- rhombohedral RhCu₇ (R3̄m): ML-r2SCAN meta-GGA bare conduction-electron plasma energy E_p 5.83 eV
- orthorhombic Pt₃PdGa₃Ho (Immm): ML-r2SCAN meta-GGA second-order elastic constant C12 123 GPa